Surrogate-model predictions

Formula & Theory & Remark & Work of separation [J/m²] \\
\hline
Nb(110) (Im-3m) grown on SnNb2O6(100) (C2/c) & estimated r²SCAN+rVV10 & this method failed a lab check: work of separation & 1.49 \\
Cd(0001) deposited on BaO(001) & estimated r²SCAN+rVV10 & this method failed a lab check: a work of adhesion's change between two substrates & 0.66 \\
Cu(110) (Fm-3m) grown on GeF2(101) (P2_12_12_1) & estimated r²SCAN+rVV10 & this method failed a lab check: work of separation & 0.9 \\
CuPd(110) deposited on SrMoO4(001) & estimated r²SCAN+rVV10 & this method failed a lab check: a work of adhesion's change between two substrates & 0.76 \\
NaCl(100) (Fm-3m) grown on SrHfO3(010) (Pnma) & estimated r²SCAN+rVV10 & - & 1.17 \\
Sm2O2Te(103) (I4/mmm) grown on LiZnP(110) (F-43m) & estimated r²SCAN+rVV10 & - & 0.79 \\
Tm(0001) (P6_3/mmc) grown on Li2Se(111) (Fm-3m) & estimated r²SCAN+rVV10 & this method failed a lab check: work of separation & 0.8 \\
LiZn(110) (Fd-3m) grown on Ta2C(01-11) (P-3m1) & estimated r²SCAN+rVV10 & - & 2.48 \\
Pnma IrSi(010) on Fm-3m Pb(110) & estimated r²SCAN+rVV10 & - & 1.8 \\
V(110) deposited on corundum-structured In2O3(01−12) & estimated r²SCAN+rVV10 & this method failed a lab check: a work of adhesion's change between two substrates & 4.11 \\
LaMg2(110) (Fd-3m) grown on V3Sb(110) (Pm-3n) & estimated r²SCAN+rVV10 & - & 3.04 \\
In(101) (I4/mmm) grown on NbRh3(100) (Pm-3m) & estimated r²SCAN+rVV10 & - & 3.55 \\
TiRu(110) (Pm-3m) grown on NbRu(101) (P4/mmm) & estimated r²SCAN+rVV10 & - & 4.99 \\
P6222 NbSi2(10-10) on Pm-3m ScAl3(110) & estimated r²SCAN+rVV10 & - & 3.01 \\
Ti(10-10) (P6_3/mmc) grown on Al(111) (Fm-3m) & estimated r²SCAN+rVV10 & - & 3.58 \\
TiO2(112) (I4_1/amd) grown on La2Sn2O7(100) (Fd-3m) & estimated r²SCAN+rVV10 & - & 1.74 \\
Ni3P(110) (I-4) grown on PbSe(100) (Fm-3m) & estimated r²SCAN+rVV10 & this method failed a lab check: work of separation & 1.23 \\
Nb3B4(101) (Immm) grown on La(0001) (P6_3/mmc) & estimated r²SCAN+rVV10 & - & 3.15 \\
Cr(110) deposited on RuB2(210) & estimated r²SCAN+rVV10 & this method has passed no lab check, and failed one on pairs that react & 3.95 \\
Rb3AuO(100) (Pm-3m) grown on AgAuF4(100) (I4/mcm) & estimated r²SCAN+rVV10 & - & 1.3 \\
NbB2(0001) (P6/mmm) grown on Nd(0001) (P6_3/mmc) & estimated r²SCAN+rVV10 & - & 3.57 \\
La(001) deposited on Ta2O5(100) & estimated r²SCAN+rVV10 & this method failed a lab check: a work of adhesion's change between two substrates & 1.89 \\
Pnma NiSi(011) on P6/mmm YCu5(10-10) & estimated r²SCAN+rVV10 & - & 3.02 \\
LiPd(10-10) (P-6m2) grown on YGe3(010) (Cmcm) & estimated r²SCAN+rVV10 & - & 3.11 \\